Compound  Space group  Method  Predicted least direct gap with spin-orbit coupling [eV]
TlGaP2Se33S9  Pnma  ML-r2SCAN+rVV10  1.48